Crystal & Functional & Shortest distance across [Å] \\
\hline
magnesium indium sulfide (100)/gadolinium oxide (110) junction & ML-r2SCAN+rVV10 & 2.0 \\
boron arsenide (110)/Zr$_2$InN(0001) junction & ML-r2SCAN+rVV10 & 2.3 \\
LaMg$_2$(100)/cadmium telluride (100) junction & ML-r2SCAN+rVV10 & 2.8 \\
AuSn(10$\bar{1}$0)/tin dioxide (101) junction & ML-r2SCAN+rVV10 & 2.1 \\
cesium fluoride (100)/AlInAs$_2$(100) [zincblende (110)] junction & ML-r2SCAN+rVV10 & 1.9 \\
lead iodide (0001) [4H polytype]/sodium peroxide (10$\bar{1}$0) junction & ML-r2SCAN+rVV10 & 3.0 \\
K$_2$MgH$_4$(001)/hexagonal silicon nitride (10$\bar{1}$0) junction & ML-r2SCAN+rVV10 & 1.5 \\
rhodium(110)/AlGaN$_2$(100) [wurtzite (11-20)] junction, coincidence cell 4 & ML-r2SCAN+rVV10 & 2.0 \\
Cm InGa3N4(010) [wurtzite (11-20)] on I-42d CuAlS2(110) & ML-r2SCAN+rVV10 & 1.8 \\
Fm-3m SrO(100) on Fm-3m PbSe(111) & ML-r2SCAN+rVV10 & 2.4 \\
titanium nitride (100)/phosphorus pentoxide (100) junction & ML-r2SCAN+rVV10 & 2.2 \\
calcium sulfide (100)/lithium hydride (100) junction & ML-r2SCAN+rVV10 & 2.5 \\
ZrIr$_3$(110)/barium zirconate (100) junction, coincidence cell 2 & ML-r2SCAN+rVV10 & 2.1 \\
C2/c SnNb2O6(100) on F-43m BP(111)B & ML-r2SCAN+rVV10 & 1.6 \\
cubic carbon(110)/barium zinc fluoride (110) junction & ML-r2SCAN+rVV10 & 1.8 \\
diiridium phosphide (110)/zinc telluride (100) junction & ML-r2SCAN+rVV10 & 2.4 \\
cesium hexachloroplatinate (111)/beryllium fluoride (01$\bar{1}$1) junction, coincidence cell 2 & ML-r2SCAN+rVV10 & 2.7 \\
Bi$_2$Se$_3$O$_{10}$(110)/Ti$_2$GaN(10$\bar{1}$0) junction & ML-r2SCAN+rVV10 & 1.9 \\
P6/mmm SrPd5(0001) on R-3m RbDyO2(0001) & ML-r2SCAN+rVV10 & 3.3 \\
Ta$_3$B$_2$(100)/trigonal silica(10$\bar{1}$1) junction, coincidence cell 2 & ML-r2SCAN+rVV10 & 1.9 \\
barium oxide (100)/Sr$_2$In$_2$O$_5$(100) junction & ML-r2SCAN+rVV10 & 2.1 \\
Fm-3m Au(110) on F-43m AlP(110) & ML-r2SCAN+rVV10 & 2.4 \\
Fm-3m Cu(111) on Pmn21 Ag2MgBSe4(010) & ML-r2SCAN+rVV10 & 2.4 \\
monoclinic molybdenum ditelluride (001)/gallium borate (10$\bar{1}$4) junction & ML-r2SCAN+rVV10 & 3.1 \\